ML-HSE06+SOC gives GaAs0.3125Sb0.6875/GaSb on GaSb(110) (remark: this method failed a lab check) a valence band step from GaSb to GaAs₀.₃₁₂₅Sb₀.₆₈₇₅ of -0.07 eV.
ML-r²SCAN predicts that amorphous SiO2/HfO2 with an oxide layer of 75% P and 25% Mg (remark: a learned potential made the glass; this method failed a lab check; the HfO2 is largely crystalline) has a Vth change of -0.414 V.
ML-r²SCAN gives Ga₂Al₂MgBaO₈ [C2/m, No. 12] a m_h* of 4.3 m_0.
ML-r²SCAN+rVV10 gives Ti (112̄0)/single-layer MoTe₂ an unrelaxed work of adhesion of 2.40 J/m2.
ML-r²SCAN predicts that marcasite-type ruthenium dinitride has a room-temperature resistivity of 32.0 μΩ cm.
ML-r²SCAN+rVV10 gives NpS2Cl2 [C2/m] an electron band mass of 14.8 m_0.
ML-r²SCAN+rVV10 with HSE06 band edges gives Ti (101̄0)/MgCl₂ (0001) (remark: this method failed a lab check) an n-type Schottky barrier of 1.14 eV.
an ML model of a learned potential gives amorphous Ga69Ta31 oxide a mass density of 5.30 g/cc.
ML-r²SCAN predicts that RhSi₃P₂ [P1, No. 1] has a shear modulus G of 88 GPa.
ML-PBEsol gives the (10-3) surface of Rh3ScBi [P21/m] a workfunction of 4.26 eV.
ML-r²SCAN predicts that the interface between Ta₃Hf and a-ZrO₂ (remark: a learned potential made the glass) has an unrelaxed W_sep of 3.95 J/m2.
ML-HSE06+SOC gives In0.8125Al0.125Ga0.0625As/Zn0.8125Mg0.1875S0.6875Te0.3125 on AlAs0.25Sb0.75(001) (remark: this method failed a lab check) a conduction band step from In₀.₈₁₂₅Al₀.₁₂₅Ga₀.₀₆₂₅As to Zn₀.₈₁₂₅Mg₀.₁₈₇₅S₀.₆₈₇₅Te₀.₃₁₂₅ of 0.72 eV.
an ML model of a dielectric-dependent hybrid+SOC predicts that β-Al0.75In0.25GaO3/β-Al1.5In0.25Ga0.25O3 on β-Al0.25Ga1.75O3(−201) (remark: this method failed a lab check) has a conduction band step from β-Al₀.₇₅In₀.₂₅GaO₃ to β-Al₁.₅In₀.₂₅Ga₀.₂₅O₃ of 0.50 eV.
ML-r²SCAN+rVV10 gives the (101) surface of SnO2 [I41/acd] an IP of 7.73 eV.
ML-r²SCAN+D3 gives Te-Si-Sb glass (25 at.% Si and 16 at.% Sb, balance Te) (remark: a learned potential made the glass) an energy of formation per atom of 0.01 eV per atom.
ML-HSE06 predicts that the (100) surface of BaTiO3 [Pnma] (from the bulk band edges) has an IP of 6.87 eV.